Properties predicted by machine learning for real and hypothetical materials.

According to ML-r2SCAN meta-GGA, Co2LaRu (#166) has a bare Drude plasma energy of 2.77 eV.